Machine-learning estimates, not calculations

Q: What does ML-r²SCAN+rVV10 give for Ga(010) on S-ended Ti2SC(0001) (211 MAX structure) (remark: this method has passed no lab check, and failed one on pairs that react)?
A: The W_sep is 1.42 J m⁻².

Q: What does ML-r²SCAN+rVV10 give for orthorhombic PbBr2(101) deposited on rock-salt NaI(110)?
A: The W_sep is 0.37 J m⁻².